# Estimates from a network trained on simulations for known or invented materials (not first-principles results)

At the ML-DFT (r2SCAN) level, Y2MoPdC (P4/mmm) shows a largest sphere-integrated spin magnetisation of 0.3 Bohr magnetons.